Output of a DFT surrogate for real and hypothetical materials.

| crystal | symmetry | case | functional | close anti-site pair energy [eV] |
|---|---|---|---|---|
| IrTi₃ | Pmmn, #59 | iridium–titanium anti-site defect pair, charge: 0 | ML-r²SCAN | 1.33 |
| Rh₇Mn₉Li₇O₃₂ | P6₃22, #182 | manganese–lithium anti-site defect pair, charge: 0 | ML-r2SCAN+U | 1.15 |
| MgPm | Pm3̄m, #221 | magnesium–promethium anti-site defect pair, charge: 0 | ML-r²SCAN | 0.99 |
| Sc₃MgP₄ | Cmmm, #65 | magnesium–scandium anti-site defect pair, charge: 0 | ML-r²SCAN | 0.16 |
| BiAuK₂ | Cmcm, #63 | gold–potassium anti-site defect pair, charge: 0 | ML-r2SCAN+rVV10 | 1.67 |
| potassium bismuthate (KBiO₃) | Pn3̄, #201 | bismuth–oxygen anti-site defect pair, charge: 0 | ML-r²SCAN | 6.36 |
| GaFeGe | Fddd, #70 | gallium–germanium anti-site defect pair, charge: 0 | ML-r²SCAN | 0.03 |
| Ag₂Y₂CaO₅ | R3̄m, #166 | silver–yttrium anti-site defect pair, charge: 0 | ML-r²SCAN | 3.15 |
| ZrScSe₆ | Pm, #6 | scandium–zirconium anti-site defect pair, charge: 0 | ML-r²SCAN | -0.04 |
| RhCa₃ | Cmcm, #63 | calcium–rhodium anti-site defect pair, charge: 0 | ML-r²SCAN | 2.46 |
| SnNi₅P | P4/mmm, #123 | phosphorus–tin anti-site defect pair, charge: 0 | ML-r²SCAN | 0.97 |
| Sc₂Sr₄SbAsO₁₂ | Fm3̄m, #225 | strontium–arsenic anti-site defect pair, charge: 0 | ML-r²SCAN | 6.35 |
| SrMn₂B₂ | Cmmm, #65 | strontium–manganese anti-site defect pair, charge: 0 | ML-r²SCAN | 4.00 |
| PbCu₂O₃ | C2/m, #12 | copper–lead anti-site defect pair, charge: 0 | ML-r²SCAN | 1.40 |
| Y10In3Te3 | P-62m | Y and In on each other's sites, charge: 0 | ML-r²SCAN | 2.59 |
| SnRhNiMn | I4̄m2, #119 | nickel–rhodium anti-site defect pair, charge: 0 | ML-r²SCAN | 0.15 |